Estimated by a model fitted to DFT

Q: What does surrogate HSE06 give for the Cr_i-Si_i complex in diamond cubic Si?
A: The binding energy (positive if they attract) (Fermi level at the valence band's top) is 0.32 eV.

Q: What does estimated r2SCAN give for the +2 state of interstitial Ru atoms in HfO2 (monoclinic)?
A: The migration energy is 3.62 eV.

Task: estimate the estimated HSE06 result for a defect pair of a Fe-on-Ga substitution and a vanadium interstitial defect in β-gallia (remark: shallow levels aren't counted).
Answer: ε(+1/+2) − E_v 2.78 eV

Q: What does ML-r2SCAN give for mobile interstitial Fe in the +2 charge state in GaAs (zinc-blende)?
A: The diffusion barrier is 0.54 eV.

Task: estimate the ML-r2SCAN result for interstitial Re atoms carrying total charge -1 in La2O3 in P-3m1 (hexagonal).
Answer: migration barrier 1.3 eV

Task: estimate the surrogate HSE06 result for the La_Hf-O_i pair in HfZrO4 in Pc (an ordered alloy) (remark: shallow levels aren't counted).
Answer: thermodynamic +1/-1 level above the valence band 1.19 eV

Task: estimate the surrogate r2SCAN result for Ge_Ni + V_Ni complex in NiSi (orthorhombic).
Answer: migration energy 2.33 eV

Task: estimate the ML-predicted HSE06 result for an interstitial Cr atom and Al on the C sublattice side by side in 4H-SiC in P63mc.
Answer: binding energy of the pair in charge state +1 1.73 eV

Task: estimate the surrogate HSE06 result for Si on the N sublattice with an interstitial O atom as its nearest neighbour in wurtzite AlN (remark: shallow levels aren't counted).
Answer: +5/+3 charge-state transition energy above the VBM 0.3 eV

Q: What does ML-estimated HSE06 give for Te substituting for Ge and a vacant Ge site side by side in α-Ge?
A: The complex binding energy, Te_Ge(+2) + v_Ge(-1) → Te_Ge–v_Ge(+1) is 1.75 eV.

Q: What does surrogate HSE06 give for a N_O substitution paired with interstitial F in zincite (ZnO)?
A: The stabilization energy of the pair in N_O(0) + F_i(0) → N_O–F_i(0) is 1.1 eV.

Q: What does ML-estimated HSE06 give for a complex of P substituting for Hf and a Sn atom occupying a Hf site in HfSiO4 in I41/amd (remark: shallow levels aren't counted)?
A: The -3/-5 charge-state transition energy above the VBM is 6.45 eV.

Q: What does ML-estimated HSE06 give for Na at an interstitial site in the first coordination shell of an interstitial Co atom in diamond (C) (remark: shallow levels aren't counted)?
A: The transition level below conduction band (+2/+1) is 2.75 eV.

Q: What does surrogate DFT-HSE06 give for the complex formed by a K interstitial and a vanadium interstitial in wurtzite gallium(III) nitride (remark: shallow levels aren't counted)?
A: The (+1/0) thermodynamic transition level above the valence band edge is 3.14 eV.

Task: estimate the ML-HSE06 result for P substituting for Ga paired with a P vacancy in 3C-GaP.
Answer: binding energy when E_F lies at mid-gap 1.94 eV

Q: What does surrogate HSE06 give for Ga on P's site next to interstitial Ni in zinc-blende InP?
A: The binding energy when E_F lies at the valence band's top is 0.09 eV.